These calculated values have been blurred a little, so none is exact.

For R-3m KTbS2(0001) on Pnma SrY2O4(100) (remark: 4f levels left out), the approximate r2SCAN+rVV10 with HSE06 band edges valence band discontinuity ΔE_v (positive if higher in KTbS2) is about 1.7 eV.
Within approximate r2SCAN+rVV10 with HSE06 band edges, the valence band discontinuity ΔE_v (positive if higher in CaO2) for tetragonal CaO2(001) grown on rhombohedral BaSnF6(10-10) comes to 4.71 eV.
At the approximate r2SCAN+rVV10 with HSE06 band edges level, the valence band discontinuity ΔE_v (positive if higher in K2Se3) for orthorhombic K2Se3(100) grown on β-Ba2TiO4(10-1) is about 2.2 eV.
The approximate r2SCAN+rVV10 with HSE06 band edges functional places the valence band discontinuity ΔE_v (positive if higher in BaSrTi2O6) for I4mm BaSrTi2O6(100) [perovskite (110)] on R-3c LaAlO3(10-14) at 0.16 eV.
System: hexagonal SrCuAs(10-10) grown on cubic SiGe(110); functional: approximate r2SCAN+rVV10 with HSE06 band edges; valence band discontinuity ΔE_v (positive if higher in SrCuAs): about 0.87 eV.
If approximate r2SCAN+rVV10 with HSE06 band edges is used for trigonal Ge2Sb2Te5(0001) grown on monoclinic ZrS3(001), the resulting valence band discontinuity ΔE_v (positive if higher in Ge2Sb2Te5) is about 1.98 eV.
